Rough figures, taken from calculations and perturbed at random

According to approximate HSE06 hybrid DFT, substitutional Sn neighboring substitutional S (Sn_Si–S_Si) in diamond cubic Si has a binding energy of the complex for neutral pair from neutral constituents (energy cost of separating the pair) of 0.22 eV.
According to approximate HSE06 hybrid DFT, H in an interstitial position neighboring an O-site vacancy (H_i–V_O) in monoclinic ZrHfO4 (Pc) (ordered arrangement of the alloy atoms) (remark: the atom fills the vacancy) has a binding energy of the complex for Fermi level in the middle of the gap (energy cost of separating the pair) of 0.79 eV.